PbC12N4H10Br2 (P-1, triclinic) was studied in ML-r2SCAN+rVV10, where its longitudinal elastic wave velocity (vl) equals 2.89 km s⁻¹. LaYNbB6 (P3m1, trigonal) was studied in ML-DFT-r2SCAN, where its longitudinal elastic wave velocity (vl) equals 8.18 km s⁻¹. SMn4Se8 (F-43m, cubic) was studied in ML-DFT-r2SCAN, where its longitudinal elastic wave velocity (vl) equals 3.51 km s⁻¹. CeZr7O16 (P-1) was studied in ML-DFT-r2SCAN, where its longitudinal elastic wave velocity (vl) equals 7.05 km s⁻¹. Within ML-r2SCAN+rVV10, Sr3TaAs3O (Cm, monoclinic) is found to have a longitudinal elastic wave velocity (vl) of 3.80 km s⁻¹. Within ML-DFT-r2SCAN, Ti6YAl2 (P-62m, hexagonal) is found to have a longitudinal elastic wave velocity (vl) of 6.16 km s⁻¹. Cu3In2O5F2 (I4/mmm, tetragonal) was studied in ML-DFT-r2SCAN, where its longitudinal elastic wave velocity (vl) equals 5.61 km s⁻¹. Within ML-DFT-r2SCAN, Cu3ZrTe4 (P-43m, cubic) is found to have a longitudinal elastic wave velocity (vl) of 3.01 km s⁻¹.